Q: What does ML-HSE06 with spin–orbit coupling give for the AlP0.5625Sb0.4375–In0.75Ga0.25P heterointerface, pseudomorphic on GaAs(001) (remark: this method failed a lab check)?
A: The CBM of In0.75Ga0.25P relative to AlP0.5625Sb0.4375 is -0.06 eV.

Task: estimate the ML-HSE06 with spin–orbit coupling result for the In0.4375Ga0.5625As0.25P0.75–In0.375Al0.125Ga0.5As heterointerface, pseudomorphic on Al0.6875Ga0.3125P(001) (remark: this method failed a lab check).
Answer: CBM of In0.375Al0.125Ga0.5As relative to In0.4375Ga0.5625As0.25P0.75 -0.23 eV

Task: estimate the ML-HSE06 with spin–orbit coupling result for the InAs–In0.6875Ga0.3125As heterointerface, pseudomorphic on GaSb(001) (remark: this method failed a lab check).
Answer: CBM of In0.6875Ga0.3125As relative to InAs 0.02 eV

Task: estimate the ML-HSE06 with spin–orbit coupling result for the Si0.09375Ge0.90625–In0.0625Ga0.9375As0.875P0.125 heterointerface, pseudomorphic on GaAs(001) (remark: this method failed a lab check).
Answer: CBM of In0.0625Ga0.9375As0.875P0.125 relative to Si0.09375Ge0.90625 -0.02 eV

Task: estimate the ML-HSE06 with spin–orbit coupling result for the In0.125Ga0.875As–Al0.5Ga0.5As0.5625P0.25Sb0.1875 heterointerface, pseudomorphic on GaAs(001) (remark: this method failed a lab check).
Answer: CBM of Al0.5Ga0.5As0.5625P0.25Sb0.1875 relative to In0.125Ga0.875As 0.41 eV

Q: What does ML-HSE06 with spin–orbit coupling give for In0.5Ga0.5As0.4375P0.5625/GaAs0.5P0.5 on InP(001) (remark: this method failed a lab check)?
A: The CBM of GaAs0.5P0.5 relative to In0.5Ga0.5As0.4375P0.5625 is 0.17 eV.

Q: What does ML-HSE06 with spin–orbit coupling give for the ZnS0.375Se0.5625Te0.0625–HgSe heterointerface, pseudomorphic on ZnTe(001) (remark: this method failed a lab check)?
A: The CBM of HgSe relative to ZnS0.375Se0.5625Te0.0625 is -1.35 eV.

Task: estimate the ML-HSE06 with spin–orbit coupling result for the In0.4375Ga0.5625As0.875P0.125–GaAs heterointerface, pseudomorphic on Si0.25Ge0.75(001) (remark: this method failed a lab check).
Answer: CBM of GaAs relative to In0.4375Ga0.5625As0.875P0.125 0.28 eV

Task: estimate the ML-HSE06 with spin–orbit coupling result for the Si0.75Ge0.25–Zn0.625Mg0.375S0.6875Se0.3125 heterointerface, pseudomorphic on Si(110) (remark: this method failed a lab check).
Answer: CBM of Zn0.625Mg0.375S0.6875Se0.3125 relative to Si0.75Ge0.25 0.27 eV

Task: estimate the ML-HSE06 with spin–orbit coupling result for In0.625Al0.375P/In0.3125Ga0.6875As0.5625P0.4375 on In0.25Al0.75P(001) (remark: this method failed a lab check).
Answer: CBM of In0.3125Ga0.6875As0.5625P0.4375 relative to In0.625Al0.375P -0.16 eV

Task: estimate the ML-HSE06 with spin–orbit coupling result for the GaP–In0.8125Ga0.1875As0.8125Sb0.1875 heterointerface, pseudomorphic on In0.375Al0.625As(001) (remark: this method failed a lab check).
Answer: CBM of In0.8125Ga0.1875As0.8125Sb0.1875 relative to GaP -0.45 eV

Task: estimate the ML-HSE06 with spin–orbit coupling result for the In0.0625Ga0.9375As–In0.125Al0.375Ga0.5As heterointerface, pseudomorphic on Si0.25Ge0.75(001) (remark: this method failed a lab check).
Answer: CBM of In0.125Al0.375Ga0.5As relative to In0.0625Ga0.9375As 0.30 eV

Q: What does ML-HSE06 with spin–orbit coupling give for the InP–GaAs0.8125P0.1875 heterointerface, pseudomorphic on InAs(001) (remark: this method failed a lab check)?
A: The CBM of GaAs0.8125P0.1875 relative to InP is -0.16 eV.

Task: estimate the ML-HSE06 with spin–orbit coupling result for In0.5625Al0.4375As/In0.6875Al0.0625Ga0.25As on InAs0.0625P0.9375(001) (remark: this method failed a lab check).
Answer: CBM of In0.6875Al0.0625Ga0.25As relative to In0.5625Al0.4375As -0.47 eV

Task: estimate the ML-HSE06 with spin–orbit coupling result for In0.4375Ga0.5625P/AlP on GaAs(001) (remark: this method failed a lab check).
Answer: CBM of AlP relative to In0.4375Ga0.5625P -0.50 eV

Q: What does ML-HSE06 with spin–orbit coupling give for the In0.5Ga0.5As0.125P0.875–Al0.6875Ga0.3125As heterointerface, pseudomorphic on InP(001) (remark: this method failed a lab check)?
A: The CBM of Al0.6875Ga0.3125As relative to In0.5Ga0.5As0.125P0.875 is 0.29 eV.

Task: estimate the ML-HSE06 with spin–orbit coupling result for the In0.125Al0.875As0.25Sb0.75–In0.125Al0.625Ga0.25Sb heterointerface, pseudomorphic on InP(001) (remark: this method failed a lab check).
Answer: CBM of In0.125Al0.625Ga0.25Sb relative to In0.125Al0.875As0.25Sb0.75 -0.02 eV

Q: What does ML-HSE06 with spin–orbit coupling give for the AlAs0.5625P0.4375–In0.3125Ga0.6875As heterointerface, pseudomorphic on Ge(110) (remark: this method failed a lab check)?
A: The CBM of In0.3125Ga0.6875As relative to AlAs0.5625P0.4375 is -0.22 eV.

Q: What does ML-HSE06 with spin–orbit coupling give for In0.75Al0.25As0.5P0.5/In0.875Al0.125As on InP(001) (remark: this method failed a lab check)?
A: The CBM of In0.875Al0.125As relative to In0.75Al0.25As0.5P0.5 is -0.40 eV.

Q: What does ML-HSE06 with spin–orbit coupling give for GaSb/InAs0.5P0.5 on GaSb(001) (remark: this method failed a lab check)?
A: The CBM of InAs0.5P0.5 relative to GaSb is -0.64 eV.

Task: estimate the ML-HSE06 with spin–orbit coupling result for the ZnO–Mg0.375Cd0.0625Zn0.5625O heterointerface, pseudomorphic on In0.25Ga0.75N(0001) (remark: this method failed a lab check).
Answer: CBM of Mg0.375Cd0.0625Zn0.5625O relative to ZnO 0.35 eV

Task: estimate the ML-HSE06 with spin–orbit coupling result for the In0.25Al0.75Sb–In0.5625Al0.4375Sb heterointerface, pseudomorphic on InP(110) (remark: this method failed a lab check).
Answer: CBM of In0.5625Al0.4375Sb relative to In0.25Al0.75Sb -0.04 eV

Q: What does ML-HSE06 with spin–orbit coupling give for the In0.3125Al0.6875N–In0.125Al0.1875Ga0.6875N heterointerface, pseudomorphic on GaN(0001) (remark: this method failed a lab check)?
A: The CBM of In0.125Al0.1875Ga0.6875N relative to In0.3125Al0.6875N is 0.05 eV.

Task: estimate the ML-HSE06 with spin–orbit coupling result for the In0.5Ga0.5Sb–In0.5Al0.5Sb heterointerface, pseudomorphic on In0.5Ga0.5Sb(001) (remark: this method failed a lab check).
Answer: CBM of In0.5Al0.5Sb relative to In0.5Ga0.5Sb 0.57 eV